| Crystal | Space group | Case | Theory | Remark | Result |
|---|---|---|---|---|---|
| Zr3Li2O7 | P21/m | V_O×, under oxygen-rich conditions | ML-r2SCAN | - | defect formation enthalpy ΔHf 6.4 eV |
| (11-20) BAlO3 surface | R-3c | from the bulk band edges | ML-r2SCAN | - | E_vac − E_VBM 8.6 eV |
| Ta3Au on amorphous ZrO2 | - | - | ML-r2SCAN | a learned potential made the glass | unrelaxed work of adhesion 2.9 J/m2 |
| orthorhombic SnS(100)/tetragonal CuGaS2(101) junction | - | - | ML-r2SCAN+rVV10 with HSE06 band edges | - | VBO (SnS relative to CuGaS2) 0.4 eV |
| MoNi2O6 | P-3 | - | ML-HSE06 | - | clamped-ion dielectric permittivity ε(∞) 6.4 |
| SiMgTaON glass (21.7 at.% Si, 13.3 at.% Mg, 3 at.% Ta, 57 at.% O and 5 at.% N) | - | - | an ML model of a learned potential | - | mass per unit volume 3.1 g/cm^3 |
| ZrB2 on Cd2SeTe(110) | - | - | ML-r2SCAN | - | interfacial energy σ 1.5 J/m2 |
| film of Re(0001) on TiAl-terminated Ti3AlN(001) (antiperovskite type) | - | - | ML-r2SCAN+rVV10 | this method failed a lab check | interfacial work of separation 4.1 J/m2 |
| InxAl1−xSb (x = 0.875)/InxGa1−xSb (x = 0.625) heterojunction, coherently strained to (110)-oriented Al0.5625Ga0.4375Sb | - | - | ML-HSE06+SOC | this method failed a lab check | VBO (In0.875Al0.125Sb relative to In0.625Ga0.375Sb) 0.0 eV |
| Pr2Cs4Se3S4 | P2 | V_Se | ML-HSE06 | further charges may be stable; 4f levels left out | (-1/0) acceptor level above the valence band 1.6 eV |
| amorphous SiO2/HfO2 with a mixed-oxide dipole layer (50% La, 50% P) | - | - | ML-r2SCAN | a learned potential made the glass; this method failed a lab check; the HfO2 is largely crystalline | threshold voltage shift ΔVth -0.49 V |
| cubic YPtSb(110)/SiO2(001) (P41212) stack, coincidence cell 2 | - | - | ML-r2SCAN+rVV10 | this method failed a lab check | interfacial work of separation 2.1 J/m2 |